Calculated results with some random noise added

* m-HfO2, N-on-O substitution immediately neighbouring the Sr-on-Hf substitution: approximate HSE06 -1/-3 thermodynamic level (from VBM) 2.75 eV